# Output of a DFT surrogate for real and hypothetical materials

Compound	Space group	Case	Method	Remark	Result
Mg6ZnMo2O13	Pna21	(012) surface, from the bulk band edges	ML-HSE06 hybrid DFT	-	ionization potential 7.79 eV
CoSc2H9O9	P6_3/m	-	ML-HSE06 hybrid DFT	-	high-frequency dielectric constant 2.86
FeMgGe2O6	P2_1/c	-	ML-r2SCAN+U and HSE06	-	high-frequency dielectric constant 3.34
Ni5Mn3	I4/mmm	interchange of one Ni atom and one Mn atom, charge: 0	ML-r2SCAN meta-GGA	-	antisite pair formation energy (nearby sites) 0.13 eV
a-SiO2-MgO-Y2O3 (33.9 mol% MgO and 9.3 mol% Y2O3, balance SiO2)	-	-	an ML model of a learned potential	-	mass density (ρ) 3.06 g/cm3
Gd4O4Se3	Amm2	(100)-oriented surface, from the bulk band edges	ML-r2SCAN meta-GGA	-	ionization potential 4.89 eV
ScNaRb2F6	I4/m	(112)-oriented surface, from the bulk band edges	ML-HSE06 hybrid DFT	-	ionization potential 10.02 eV
amorphous Mo13Ni49Ti38 alloy	-	-	ML-r2SCAN meta-GGA	a learned potential made the glass	energy of formation from the elements -0.18 eV atom⁻¹
KTaO3/Pb0.5Ba0.5SnO3 interface on SrTiO3(001)	-	-	an ML model of a dielectric-dependent hybrid+SOC	this method failed a lab check	VBM of the first layer relative to the second layer -0.48 eV
GaAuMg2Ba	I4mm	-	ML-r2SCAN meta-GGA	-	estimated band gap E_g 0.00 eV
In0.75Ga0.25As0.875Sb0.125/GaAs0.1875Sb0.8125 on Cd0.125Mg0.875Se0.5Te0.5(001)	-	-	ML-HSE06+SOC	this method failed a lab check	CBM of the second layer relative to the first layer 0.62 eV
GaIn2PtCa	C222_1	-	ML-r2SCAN meta-GGA	-	shear elastic modulus 28.6 GPa
B5CN4	I-4m2	-	ML-r2SCAN meta-GGA	-	B_0 345 GPa
La2Zr2O7(110)/PbZrO3(100) heterojunction	-	-	ML-r2SCAN+rVV10 with HSE06 band edges	-	VBM of the film relative to the substrate -1.50 eV
BiAlO3(11-20) covered by Ru5Si3(010)	-	-	ML-r2SCAN+rVV10 with HSE06 band edges	this method failed a lab check	electron Schottky barrier 0.98 eV
ScNa4F9	Ccce	F_Na	ML-HSE06 hybrid DFT	further charges may be stable	(+/0) donor level above the valence band 1.49 eV
Cu2OS	Amm2	-	ML-r2SCAN meta-GGA	-	shear elastic modulus 20.7 GPa
BP(110)–YGa interface	-	-	ML-r2SCAN meta-GGA	-	energy per unit interface area 0.27 J/m2
Cr2NaO4	Fd-3m	-	ML-r2SCAN meta-GGA	-	shear elastic modulus 43.9 GPa
Co10Hf10N13	Pmmm	-	ML-r2SCAN meta-GGA	-	estimated band gap E_g 0.00 eV
SnPdCs2Te4	I4/mcm	-	ML-r2SCAN+rVV10	-	estimated band gap E_g 0.93 eV
MnGe4Se5	Pc	-	ML-HSE06 hybrid DFT	-	estimated band gap E_g 1.32 eV
P63mc CdS(10-10) on P-43m Cu3TaSe4(100)	-	-	ML-r2SCAN+rVV10 with HSE06 band edges	-	VBM of the film relative to the substrate -0.58 eV
LaMo6S8	R-3	-	ML-HSE06 hybrid DFT	-	estimated band gap E_g 0.00 eV
HgSbCl7	R3m	-	ML-r2SCAN+rVV10	-	estimated band gap E_g 1.56 eV
MoCrSr2O6	P2_1/c	(10-1)-oriented surface, from the bulk band edges	ML-r2SCAN+U	-	ionization potential 4.55 eV
bilayer InSbTe3	-	-	ML-r2SCAN+rVV10	this method failed a lab check	work of separation 0.303 J/m2
Bi3Tl on amorphous SiO2	-	-	ML-r2SCAN meta-GGA	a learned potential made the glass	W_sep (unrelaxed) 0.09 J/m2
KTaO3/Ba0.5Sr0.5Sn0.25Ti0.75O3 interface on KNbO3(001)	-	-	an ML model of a dielectric-dependent hybrid+SOC	this method failed a lab check	CBM of the second layer relative to the first layer 0.01 eV
columbite-type V2CdO6	-	-	ML-r2SCAN meta-GGA	-	isotopically pure average lattice thermal conductivity at 300 K (r2SCAN, BTE) 3.3 W/m-K
Sn0.8Lu0.2O1.9/GaN	-	-	ML-r2SCAN with hybrid band edges	a learned potential made the glass; this method failed a lab check	conduction band offset (CBO, the insulator minus the semiconductor) -0.90 eV
GaAlTe2S	C2	-	ML-r2SCAN meta-GGA	-	shear elastic modulus 18.9 GPa